Learned estimates of DFT results for real and hypothetical materials

Crystal	Space group	System	Method	Remark	Result
titanium antimonide Ti2Sb	P4/nmm	(112) slab	ML-r2SCAN+rVV10	-	surface energy σ 1.51 J/m2
interface of CaZrO3 with SrZrxHf1−xO3 (x = 0.5) (substrate: KTaO3(001))	-	-	an ML model of a dielectric-dependent hybrid+SOC	this method failed a lab check	conduction-band edge of SrZr0.5Hf0.5O3 above that of CaZrO3 -0.07 eV
crystalline IrNb deposited on a-Al2O3	-	-	ML-r2SCAN	a learned potential made the glass	rigid work of separation 3.34 J/m2
Nb-Al-In-Sn compound Nb2Al6InSn3	P4/mmm	-	ML-r2SCAN	-	plasma frequency 4.17 eV
RbInWO4BrCl	Cmce	-	ML-HSE06	-	estimated band gap 4.62 eV
interface of BaxPb1−xSnO3 (x = 0.5) with KxNa1−xSbO3 (x = 0.5) (substrate: LaScO3(001))	-	-	an ML model of a dielectric-dependent hybrid+SOC	this method failed a lab check	conduction-band edge of K0.5Na0.5SbO3 above that of Ba0.5Pb0.5SnO3 -1.69 eV
BaWO4-II	-	Co atom occupying an O lattice site (CoO)	ML-HSE06	further charges may be stable	(+/0) defect level above the top of the valence band 3.45 eV
magnesium scandium nickel sulfide MgSc4NiS8	Pmmn	-	ML-HSE06	-	estimated band gap 2.18 eV